These calculated values have been blurred a little, so none is exact

According to approximate DFT-HSE06, a pair made of a W-for-Hf substitution and the H interstitial in m-HfO2 has a complex binding energy for W_Hf^{••} + H_i^{•} ⇌ (W_Hf–H_i)^{•••} (energy released on pairing) of -0.66 eV. According to approximate DFT-HSE06, a pair made of an O-for-N substitution and the F interstitial in GaN (remark: F_i can rearrange into a lower defect) has a complex binding energy for E_F at the CBM (energy released on pairing) of 0.74 eV.